Properties predicted by machine learning for possibly hypothetical materials (not calculations)

With an ML model of the study of adsorption in HSE06 (starting from r2SCAN+rVV10's structures), we obtain for the (101) surface of NiGaAlS4 (Imma) a CO adsorption energy (HSE06) of -0.74 eV.

Calculations on a-As0.11Sb0.12S0.77 with ML-HSE06 (remark: a learned potential made the glass) yield a predicted band gap excluding tail states of 2.36 eV.

Calculations on the (0001) facet of Ca2CuIn2As3 (#194) with ML-r2SCAN+rVV10 yield an E_vac − E_VBM of 4.22 eV.

Calculations on Mo2C(010)/AlInAs2(112) [zincblende (110)], fit 2 with ML-r2SCAN+rVV10 with HSE06 band edges (remark: this method failed a lab check) yield a Schottky barrier to the conduction band of 0.63 eV.

With ML-r2SCAN+rVV10, we obtain for the (11-20) facet of InGaSbP (#156) an E_vac − E_VBM of 4.88 eV.

Calculations on Ti5ZnGa4 (#123) with ML-r2SCAN yield an elastic shear modulus of 77 GPa.

Calculations on K2Cu(SeO3)2 (#2) with ML-HSE06 yield a predicted Eg of 3.73 eV.

Calculations on the ZrH/3C-SiC(100) interface with ML-r2SCAN yield an interfacial energy γ of 1.18 J/m².

Calculations on bilayer Al2Ge2O5(OH)4 with ML-r2SCAN+rVV10 (remark: this method failed a lab check) yield an ideal work of separation of 0.402 J/m².

With ML-r2SCAN and r2SCAN+rVV10, we obtain for GeY2S4 (#55) a high-frequency dielectric constant of 7.92.

With an ML model of a dielectric-dependent hybrid with spin–orbit coupling, we obtain for the interface of β-Al0.25In0.25Ga1.5O3 with β-Al1.25Ga0.75O3 (substrate: β-Ga2O3(001)) (remark: this method failed a lab check) a conduction-band offset (β-Al1.25Ga0.75O3 minus β-Al0.25In0.25Ga1.5O3) of 1.08 eV.

Calculations on Cd(0001) bonded to Na2O(110) with ML-r2SCAN+rVV10 with HSE06 band edges yield a Schottky barrier to the conduction band of 0.79 eV.

Calculations on the (011) surface of CaCr3(P2O7)2 (P21/c) with ML-r2SCAN+U+rVV10 yield an E_vac − E_VBM of 4.66 eV.

Calculations on SrTa2Cu3Pd4 (#119) with ML-r2SCAN yield a ΔHf of -0.23 eV/atom.

Calculations on Ca2Si(011)/Sr3SiO(010) with ML-r2SCAN+rVV10 with HSE06 band edges yield a valence-band offset (Ca2Si minus Sr3SiO) of -0.01 eV.

With ML-r2SCAN, we obtain for Ta4CoNi (I422) an elastic shear modulus of 78 GPa.